{"formula": "ZnTaSc", "sg": "P4/nmm, No. 129", "xc": "ML-DFT (r2SCAN)", "largest principal plasma frequency [eV]": 4.57}
{"formula": "Rh5Co2Ga3Zn", "sg": "P2/m, No. 10", "xc": "ML-DFT (r2SCAN)", "largest principal plasma frequency [eV]": 4.64}
{"formula": "Zn3Ba2", "sg": "Immm, No. 71", "xc": "ML-DFT (r2SCAN)", "largest principal plasma frequency [eV]": 3.94}
{"formula": "IrNi15Ge4", "sg": "P4/mmm, No. 123", "xc": "ML-DFT (r2SCAN)", "largest principal plasma frequency [eV]": 2.72}
{"formula": "RhPdAl4", "sg": "C2/m", "xc": "ML-DFT (r2SCAN)", "largest principal plasma frequency [eV]": 5.11}
{"formula": "Bi2FeGa2MgCs3", "sg": "Imm2, No. 44", "xc": "ML-DFT (r2SCAN)", "largest principal plasma frequency [eV]": 1.41}
{"formula": "GaPd5La2", "sg": "I4mm, No. 107", "xc": "ML-DFT (r2SCAN)", "largest principal plasma frequency [eV]": 2.99}
{"formula": "Bi3Ba2", "sg": "Immm, No. 71", "xc": "ML-r2SCAN+rVV10", "largest principal plasma frequency [eV]": 5.62}
{"formula": "Bi2AuPtSr", "sg": "P21/m, No. 11", "xc": "ML-DFT (r2SCAN)", "largest principal plasma frequency [eV]": 4.01}
{"formula": "NbPt6Au", "sg": "P4/mmm", "xc": "ML-DFT (r2SCAN)", "largest principal plasma frequency [eV]": 4.78}
{"formula": "Fe3WDy2", "sg": "Cm, No. 8", "xc": "ML-DFT (r2SCAN)", "largest principal plasma frequency [eV]": 2.35}
{"formula": "ordered Mg1.5Zn0.5Al", "sg": "Pnma, No. 62", "xc": "ML-DFT (r2SCAN)", "largest principal plasma frequency [eV]": 6.16}
{"formula": "SrMg3", "sg": "P4/mmm, No. 123", "xc": "ML-DFT (r2SCAN)", "largest principal plasma frequency [eV]": 5.48}
{"formula": "Al6Nb5SiP6", "sg": "Cm, No. 8", "xc": "ML-DFT (r2SCAN)", "largest principal plasma frequency [eV]": 2.99}
{"formula": "Ag2S8Bi", "sg": "P4/mmm, No. 123", "xc": "ML-DFT (r2SCAN)", "largest principal plasma frequency [eV]": 2.42}
{"formula": "Ru2AlGe2", "sg": "I4/mmm", "xc": "ML-DFT (r2SCAN)", "largest principal plasma frequency [eV]": 5.27}